ML estimates for possibly hypothetical materials:

Na5Gd4Si4O16F (space group I-4) by ML-hybrid DFT (HSE06) → high-frequency relative permittivity 2.91
MgCo5MnO12 (space group P1) by ML-PBEsol+U → high-frequency relative permittivity 8.6
LiP (space group P3221) by ML-DFT (r2SCAN) → ion-clamped dielectric constant (r²SCAN) 10.5
Mg4Ta3Al3Cd2O18 (space group P1) by ML-r2SCANh → high-frequency relative permittivity 3.82
Na2SrGeS4 (space group Fmm2) by ML-r2SCAN and r2SCAN+rVV10 → high-frequency relative permittivity 4.24
BaAu2(SeO4)4 (space group C2/m) by ML-DFT (r2SCAN) → high-frequency relative permittivity 3.26
Sr2Si3O8 (space group P21) by ML-hybrid DFT (HSE06) → high-frequency relative permittivity 2.52
BaBeGeO4 (space group Pna21) by ML-DFT (r2SCAN) → ion-clamped dielectric constant (r²SCAN) 3.16
SMgGaTe3 (space group Cc) by ML-DFT (r2SCAN) → ion-clamped dielectric constant (r²SCAN) 8.6
LiCl (space group Fm-3m) by ML-hybrid DFT (HSE06) → high-frequency relative permittivity 2.83
NdCu3Fe4O12 (space group Im-3) by ML-r2SCAN+U and PBEsol+U → high-frequency relative permittivity 13.4
GaH3 (space group Cmcm) by ML-hybrid DFT (HSE06) → high-frequency relative permittivity 3.58
RbMgPO4 (space group Pna21) by ML-DFT (r2SCAN) → ion-clamped dielectric constant (r²SCAN) 2.29
Na2Ga2Te5Ru2Se2 (space group Cc) by ML-hybrid DFT (HSE06) → high-frequency relative permittivity 9.5
AlNbO3 (space group P-1) by ML-hybrid DFT (HSE06) → high-frequency relative permittivity 5.99
SbPSe2S2 (space group C2) by ML-DFT (r2SCAN) → ion-clamped dielectric constant (r²SCAN) 8.3
BeZn3S4 (space group P-43m) by ML-hybrid DFT (HSE06) → high-frequency relative permittivity 5.11
CaSr5Te6 (space group C2/m) by ML-hybrid DFT (HSE06) → high-frequency relative permittivity 5.39
ScAlTiO5 (space group Cc) by ML-DFT (r2SCAN) → high-frequency relative permittivity 4.46
C8H18S2Te (space group C2/c) by ML-DFT (r2SCAN) → ion-clamped dielectric constant (r²SCAN) 3.17
ZnAl2S4 (space group Pm) by ML-DFT (r2SCAN) → high-frequency relative permittivity 4.87
ordered Ba2Mg0.5Zn0.5TeO6 (space group R-3m) by ML-hybrid DFT (HSE06) → high-frequency relative permittivity 3.76
CrO3 (space group P6mm) by ML-DFT (r2SCAN) → ion-clamped dielectric constant (r²SCAN) 4.33
Cd2Sb2O7 (space group Fd-3m) by ML-hybrid DFT (HSE06) → high-frequency relative permittivity 4.02
ZnGa2Se4 (space group I-4) by ML-DFT (r2SCAN) → ion-clamped dielectric constant (r²SCAN) 6.73
ordered Ga0.5Al0.5Sb (space group P-4m2) by ML-DFT (r2SCAN) → high-frequency relative permittivity 12.4
PtY6Al2O8 (space group Fm-3m) by ML-DFT (r2SCAN) → ion-clamped dielectric constant (r²SCAN) 7.03
RaCu2HgO5 (space group Pna21) by ML-hybrid DFT (HSE06) → high-frequency relative permittivity 4.63
Tl3PmSe3 (space group P21/m) by ML-DFT (r2SCAN) → ion-clamped dielectric constant (r²SCAN) 8.2
Ba2GaSbS5 (space group Pnma) by ML-r2SCAN and r2SCAN+rVV10 → high-frequency relative permittivity 5.51
Tl2Co3C4Br16Cl4 (space group I4/mmm) by ML-r2SCAN+U+rVV10 and HSE06 → high-frequency relative permittivity 3.74
ordered Cd0.75Mg0.25Te (space group P-43m) by ML-HSEsol → high-frequency relative permittivity 6.51